Properties predicted by machine learning for possibly hypothetical materials (not simulated directly).

Q: What does ML-r2SCAN meta-GGA give for Zr2MgGa2 (space group P4/mbm)?
A: The reflectivity at 550 nm is 52.1 %.